Surrogate-model predictions

SrSn(001) covered by Pd2Si(10-10) by ML-r2SCAN+rVV10 => ideal work of separation (W_sep) 1.9 J m-2
TiW(100) [bcc (100)] covered by LuIr2(111) by ML-r2SCAN+rVV10 => ideal work of separation (W_sep) 5.1 J m-2
AlSb(110) covered by NiAs(10-11) by ML-r2SCAN+rVV10 (remark: this method failed a lab check: work of separation) => ideal work of separation (W_sep) 1.3 J m-2
Pt(100) covered by WN(0001) by ML-r2SCAN+rVV10 => ideal work of separation (W_sep) 6.3 J m-2
P6/mmm YbSi2(10-11) on I-42d CdSiAs2(110) by ML-r2SCAN+rVV10 (remark: this method failed a lab check: work of separation) => ideal work of separation (W_sep) 1.2 J m-2
hexagonal CdSe(11-20) covered by Rh(111) by ML-r2SCAN+rVV10 (remark: this method failed a lab check: work of separation) => ideal work of separation (W_sep) 1.7 J m-2
YB2(10−11) (aluminium diboride type) covered by Na(110) by ML-r2SCAN+rVV10 (remark: this method has passed no lab check, and failed one on pairs that react) => separation work 1 J m-2
WC-terminated W2C(110) (ζ-Fe2N type) covered by Rh(111) by ML-r2SCAN+rVV10 (remark: this method has passed no lab check, and failed one on pairs that react) => separation work 4.8 J m-2